A fitted model's guesses for real and hypothetical materials (not simulated directly)

ML-r²SCAN+rVV10 with HSE06 band edges run on P63/mmc MoSe2(0001) on Fdd2 PtF4(110) finished: valence band offset (MoSe₂ relative to PtF₄) = 1.81 eV
ML-r²SCAN+rVV10 with HSE06 band edges run on BaSnO₃(100) with a Na₂Te(111) overlayer finished: valence band offset (Na₂Te relative to BaSnO₃) = 1.81 eV
ML-r²SCAN+rVV10 with HSE06 band edges run on CuSbS₂(001) with a CsAuCl₃(112) overlayer finished: valence band offset (CsAuCl₃ relative to CuSbS₂) = -0.27 eV
ML-r²SCAN+rVV10 with HSE06 band edges run on GaP(100) with a SrWO₄(001) overlayer, coincidence cell 2 finished: valence band offset (SrWO₄ relative to GaP) = -4.21 eV